# Machine-learning estimates

At the ML-r2SCAN level, Tl on c-BN(001) shows an interfacial energy σ of 5.07 J m⁻². According to ML-r2SCAN, Cr₃Ga/CdZnTe₂(001) has an interfacial energy σ of 1.62 J m⁻². According to ML-r2SCAN, Mg2Cu on AlSb(001) has an interfacial energy σ of 0.39 J m⁻². According to ML-r2SCAN, ErS on AlN(0001) has an interfacial energy σ of 1.18 J m⁻². At the ML-r2SCAN level, RhSb/Si(001), with interfacial Er shows an interfacial energy σ of -0.12 J m⁻². At the ML-r2SCAN level, Ni₂Ga₃/Cd₂SeTe(001) shows an interfacial energy σ of 1.03 J m⁻². According to ML-r2SCAN, Co2Si on β-Ga2O3(010) has an interfacial energy σ of 2.06 J m⁻². At the ML-r2SCAN level, PdTe2 on 4H-SiC(0001) shows an interfacial energy σ of 1.19 J m⁻². According to ML-r2SCAN, Y₂Au/CdSe(0001) has an interfacial energy σ of -1.91 J m⁻². According to ML-r2SCAN, Ta2AlC on SiGe(110) has an interfacial energy σ of 0.65 J m⁻². According to ML-r2SCAN, IrSi/diamond(001) has an interfacial energy σ of 3.97 J m⁻². At the ML-r2SCAN level, TaPt2 on BeTe(001) shows an interfacial energy σ of 1.30 J m⁻². At the ML-r2SCAN level, VRh₃/InP(110) shows an interfacial energy σ of 0.14 J m⁻². According to ML-r2SCAN, Pt₃Pb/Si(110) has an interfacial energy σ of -2.35 J m⁻². At the ML-r2SCAN level, TiIr on GaAs(110) shows an interfacial energy σ of 0.74 J m⁻². According to ML-r2SCAN, Co on GaN(0001) has an interfacial energy σ of 2.78 J m⁻².